Surrogate-model predictions

We ran ML-estimated r2SCAN+rVV10 on Mo2GaC(0001) [P63/mmc] on a Sc3InN(100) [Pm-3m] substrate and found that its interfacial work of separation is 3.55 J m⁻².

When Cmcm SrSn(010) on Pnma HfSi(001) is calculated with ML-estimated r2SCAN+rVV10, the interfacial work of separation is 1.09 J m⁻².

When Mo3B2(110) [P4/mbm] on a NbSe3(001) [P21/m] substrate is calculated with ML-estimated r2SCAN+rVV10, the interfacial work of separation is 3.04 J m⁻².

When CaF2(110) [Fm-3m] on a CdP2(100) [Pna21] substrate is calculated with ML-estimated r2SCAN+rVV10, the interfacial work of separation is 0.5 J m⁻².

We ran ML-estimated r2SCAN+rVV10 on TaO2(100) [P42/mnm] on a Ti3Ge(101) [I-4] substrate and found that its interfacial work of separation is 2.68 J m⁻².

We ran ML-estimated r2SCAN+rVV10 on I4mm BaSrTi2O6(110) [perovskite (100)] on R-3 CaSnO3(10-14) and found that its interfacial work of separation is 1.35 J m⁻².

When P213 CoSi(100) on F-43m GaSb(100) is calculated with ML-estimated r2SCAN+rVV10 (remark: this method failed a lab check: work of separation), the interfacial work of separation is 1.9 J m⁻².

We ran ML-estimated r2SCAN+rVV10 on TiRe(100) [Pm-3m] on a LaSF(001) [P4/nmm] substrate (remark: this method failed a lab check: work of separation) and found that its interfacial work of separation is 1.93 J m⁻².

We ran ML-estimated r2SCAN+rVV10 on ScSe(100) [Fm-3m] on a SrPd5(10-10) [P6/mmm] substrate and found that its interfacial work of separation is 2.83 J m⁻².

When I4/mmm TaNi2(001) on Pnnm CuSe2(001) is calculated with ML-estimated r2SCAN+rVV10, the interfacial work of separation is 3.13 J m⁻².

We ran ML-estimated r2SCAN+rVV10 on RuAl(110) [Pm-3m] on a LiTl(110) [Pm-3m] substrate and found that its interfacial work of separation is 2.4 J m⁻².

We ran ML-estimated r2SCAN+rVV10 on AlGaAs2(112) [P-4m2] [zincblende (110)] on an AlGaN2(100) [Pmc21] [wurtzite (11-20)] substrate and found that its interfacial work of separation is 1.28 J m⁻².